Estimates from a network trained on simulations for possibly hypothetical materials (not first-principles results).

We ran ML-r2SCAN on Zr2NbVRu3Au (space group P4/mmm) and found that its specific isochoric heat capacity c_v at T = 298 K is 0.227 J/g·K. We ran ML-r2SCAN on Hg4Ag6F19 (space group No. 197) and found that its specific isochoric heat capacity c_v at T = 298 K is 0.360 J/g·K. When GaRbTe2 (space group No. 140) is calculated with ML-r2SCAN+rVV10, the specific isochoric heat capacity c_v at T = 298 K is 0.236 J/g·K. We ran ML-r2SCAN+rVV10 on CdBeSe2 (space group No. 8) and found that its specific isochoric heat capacity c_v at T = 298 K is 0.316 J/g·K. When HfTe5 (hafnium pentatelluride) (space group No. 63) is calculated with ML-r2SCAN+rVV10, the specific isochoric heat capacity c_v at T = 298 K is 0.180 J/g·K. When HgFeSn2F8 (space group No. 2) is calculated with ML-r2SCAN+U, the specific isochoric heat capacity c_v at T = 298 K is 0.416 J/g·K. When BaMoO4 (barium molybdate(VI)) (space group No. 31) is calculated with ML-r2SCAN, the specific isochoric heat capacity c_v at T = 298 K is 0.389 J/g·K. We ran ML-r2SCAN+rVV10 on Tl6Sn5I6F10 (space group No. 12) and found that its specific isochoric heat capacity c_v at T = 298 K is 0.228 J/g·K. We ran ML-r2SCAN on CsAsO3 (space group No. 14) and found that its specific isochoric heat capacity c_v at T = 298 K is 0.373 J/g·K. When Ca2Mg(PO4)2 (space group No. 12) is calculated with ML-r2SCAN, the specific isochoric heat capacity c_v at T = 298 K is 0.745 J/g·K. When NaScTe2 (space group No. 39) is calculated with ML-r2SCAN+rVV10, the specific isochoric heat capacity c_v at T = 298 K is 0.296 J/g·K. We ran ML-r2SCAN on SrGd2SiAg2S7 (space group No. 12) and found that its specific isochoric heat capacity c_v at T = 298 K is 0.339 J/g·K. When Ca5CoAuO8 (space group No. 2) is calculated with ML-r2SCAN, the specific isochoric heat capacity c_v at T = 298 K is 0.528 J/g·K. We ran ML-r2SCAN on TiSnO3 (space group P4mm) and found that its specific isochoric heat capacity c_v at T = 298 K is 0.463 J/g·K. We ran ML-r2SCAN on Ta3CrMo4C4 (space group No. 156) and found that its specific isochoric heat capacity c_v at T = 298 K is 0.231 J/g·K. When As6C (space group No. 166) is calculated with ML-r2SCAN, the specific isochoric heat capacity c_v at T = 298 K is 0.338 J/g·K.